Estimated by a model fitted to DFT

Task: estimate the ML-r2SCAN+rVV10 result for a RuSe2(100) [Pa-3]/KMnF3(100) [Pm-3m] stack.
Answer: ideal work of separation (W_sep) 0.67 J/m²

Q: What does ML-r2SCAN+rVV10 give for I41/amd Mo2N(101) on Im-3m Cs(100)?
A: The ideal work of separation (W_sep) is 1.1 J/m².

Task: estimate the ML-r2SCAN+rVV10 result for a Sb(01-15) [R-3m]/VNi3(112) [I4/mmm] stack.
Answer: ideal work of separation (W_sep) 2.26 J/m²

Task: estimate the ML-r2SCAN+rVV10 result for K(110) deposited on B-type pentoxide-type Nb2O5(100) (remark: this method failed a lab check: a work of adhesion's change between two substrates).
Answer: separation work 1.15 J/m²

Task: estimate the ML-r2SCAN+rVV10 result for a Co2AlSi2(0001) [P-3m1]/BAs(111)B [F-43m] stack (remark: this method failed a lab check: work of separation).
Answer: ideal work of separation (W_sep) 2.16 J/m²

Task: estimate the ML-r2SCAN+rVV10 result for an Al(100) [Fm-3m]/ZnTe(110) [F-43m] stack (remark: this method failed a lab check: work of separation).
Answer: ideal work of separation (W_sep) 0.54 J/m²

Q: What does ML-r2SCAN+rVV10 give for Pm-3m TlBr(100) on P-4m2 InGaAs2(001) [zincblende (100)]?
A: The ideal work of separation (W_sep) is 0.5 J/m².

Q: What does ML-r2SCAN+rVV10 give for a Fe3Al2Si4(010) [Cmcm]/ScB2(10-11) [P6/mmm] stack?
A: The ideal work of separation (W_sep) is 2.76 J/m².

Q: What does ML-r2SCAN+rVV10 give for a ZnSe(110) [F-43m]/VFeSb(110) [F-43m] stack?
A: The ideal work of separation (W_sep) is 1.94 J/m².

Task: estimate the ML-r2SCAN+rVV10 result for a Bi3Se4(0001) [R-3m]/MgO(100) [Fm-3m] stack (remark: this method failed a lab check: work of separation).
Answer: ideal work of separation (W_sep) 0.26 J/m²

Task: estimate the ML-r2SCAN+rVV10 result for a SiC(110) [F-43m]/ZnSiO3(110) [C2/c] stack.
Answer: ideal work of separation (W_sep) 2.26 J/m²

Q: What does ML-r2SCAN+rVV10 give for a Pb(100) [Fm-3m]/MoC(11-20) [P-6m2] stack?
A: The ideal work of separation (W_sep) is 1.9 J/m².

Q: What does ML-r2SCAN+rVV10 give for a PaAs2(001) [P4/nmm]/AgLaOS(102) [P4/nmm] stack (remark: this method failed a lab check: work of separation)?
A: The ideal work of separation (W_sep) is 1.66 J/m².

Task: estimate the ML-r2SCAN+rVV10 result for Au(001) deposited on rock salt-type HfN(110) (remark: this method has passed no lab check, and failed one on pairs that react).
Answer: separation work 3.05 J/m²

Q: What does ML-r2SCAN+rVV10 give for a LaSeF(10-12) [P63/mmc]/Si3N4(10-10) [P63/m] stack?
A: The ideal work of separation (W_sep) is 1.68 J/m².

Task: estimate the ML-r2SCAN+rVV10 result for a ScAl3(100) [Pm-3m]/Co2FeSi(111) [Fm-3m] stack.
Answer: ideal work of separation (W_sep) 4.65 J/m²

Task: estimate the ML-r2SCAN+rVV10 result for a CuAl(001) [C2/m]/Al2O3(100) [C2/m] stack (remark: this method failed a lab check: work of separation).
Answer: ideal work of separation (W_sep) 0.92 J/m²

Task: estimate the ML-r2SCAN+rVV10 result for Ba(110) deposited on rutile-type OsO2(110) (remark: this method has passed no lab check, and failed one on pairs that react).
Answer: separation work 2.85 J/m²

Task: estimate the ML-r2SCAN+rVV10 result for a TiRu(100) [Pm-3m]/TiO2(100) [P42/mnm] stack (remark: this method failed a lab check: work of separation).
Answer: ideal work of separation (W_sep) 2.94 J/m²

Q: What does ML-r2SCAN+rVV10 give for an Ir(111) [Fm-3m]/RhTe(10-10) [P63/mmc] stack?
A: The ideal work of separation (W_sep) is 2.29 J/m².

Q: What does ML-r2SCAN+rVV10 give for Pnma Sr2Sn(001) on R-3m KLaS2(10-11)?
A: The ideal work of separation (W_sep) is 0.68 J/m².

Q: What does ML-r2SCAN+rVV10 give for a Zr3AlN(010) [Cmcm]/SrRuO3(100) [Pnma] stack?
A: The ideal work of separation (W_sep) is 3.91 J/m².

Q: What does ML-r2SCAN+rVV10 give for a Cs2HgO2(001) [I4/mmm]/BeS(110) [F-43m] stack?
A: The ideal work of separation (W_sep) is 0.28 J/m².

Q: What does ML-r2SCAN+rVV10 give for a Ru(10-11) [P63/mmc]/CaWO4(001) [I41/a] stack (remark: this method failed a lab check: work of separation)?
A: The ideal work of separation (W_sep) is 1.37 J/m².